Formula; Functional; Remark; Electron barrier [eV]
La2Ni3 on CdTe(001); ML-r2SCAN with HSE06 band edges; this method failed a lab check; -0.15
interface between ZrPt3 and AlN(10-10); ML-r2SCAN with HSE06 band edges; this method failed a lab check; 2.98
interface between ErPt3 and InP(110); ML-r2SCAN with HSE06 band edges; "this method failed a lab check; 4f levels left out"; 0.37
YAu on ZnS(001); ML-r2SCAN with HSE06 band edges; this method failed a lab check; 0.72
Ru on diamond(110); ML-r2SCAN with HSE06 band edges; this method failed a lab check; 4.31
interface between CrGe and 3C-SiC(100); ML-r2SCAN with HSE06 band edges; this method failed a lab check; 0.39
interface between Ta2Ni and BP(001); ML-r2SCAN with HSE06 band edges; this method failed a lab check; 1.12
interface between YCu2 and diamond(111); ML-r2SCAN with HSE06 band edges; this method failed a lab check; 4.09
interface between NiSi2 and GaN(10-10); ML-r2SCAN with HSE06 band edges; this method failed a lab check; 0.72
interface between Ni3Al and Ga2AsP(001); ML-r2SCAN with HSE06 band edges; this method failed a lab check; 1.06
interface between ScCo and Si(110), with F segregated at the interface; ML-r2SCAN with HSE06 band edges; this method failed a lab check; 0.31
interface between TiAl2 and c-BN(110); ML-r2SCAN with HSE06 band edges; this method failed a lab check; 3.02
interface between RuB2 and 4H-SiC(0001); ML-r2SCAN with HSE06 band edges; this method failed a lab check; 1.57
interface between Ti3Au and ZnO(0001); ML-r2SCAN with HSE06 band edges; this method failed a lab check; -0.67
interface between CoSi and c-BN(001); ML-r2SCAN with HSE06 band edges; this method failed a lab check; 3.07
interface between ScCo and InAs(100); ML-r2SCAN with HSE06 band edges; this method failed a lab check; -0.62